Output of a DFT surrogate for materials that may not exist (not calculations):

Q: What does ML-r²SCAN give for a Zr3Ba2O8(100) slab [C2/m]?
A: The surface formation energy is 0.64 J/m2.

Q: What does ML-r²SCAN give for a Co16Mn6Ge7(111) slab [Fm-3m]?
A: The surface formation energy is 1.88 J/m2.